Machine-learning estimates, not calculations

compound & method & remark & result \\
\hline
P41212 Ti5Si4(001) on C2/m Pt3Si(110) & surrogate r2SCAN+rVV10 & - & separation work 4.29 J m-2 \\
MnPt(110) [P4/mmm] on top of Ir$_3$Si(110) [I4/mcm] & surrogate r2SCAN+rVV10 & - & separation work 5.12 J m-2 \\
Ni(111) on Sn-terminated Ti$_2$SnC(0001) & surrogate r2SCAN+rVV10 & this method has passed no lab check, and failed one on pairs that react & ideal work of separation (W$_{sep}$) 3.44 J m-2 \\
PtSb(10$\bar{1}$0) [P6$_3$/mmc] on top of PrOI(001) [P4/nmm] & surrogate r2SCAN+rVV10 & this method failed a lab check: work of separation & separation work 0.24 J m-2 \\